Surrogate-model predictions

Task: estimate the ML-predicted r2SCAN+rVV10 result for Fm-3m GeTe(111) on a Fm-3m PbS(100) substrate.
Answer: work of separation 0.36 J/m²

Task: estimate the ML-predicted r2SCAN+rVV10 result for P-3m1 HfTe2(0001) on a P-62m Pd2Si(10-10) substrate.
Answer: work of separation 0.93 J/m²

Q: What does ML-predicted r2SCAN+rVV10 give for Im-3m Li(110) on a Fd-3m Bi2Ir2O7(110) substrate?
A: The work of separation is 2.96 J/m².

Q: What does ML-predicted r2SCAN+rVV10 give for P6_3/m Si3N4(10-10) on a R-3m Bi2GeTe4(0001) substrate?
A: The work of separation is 0.68 J/m².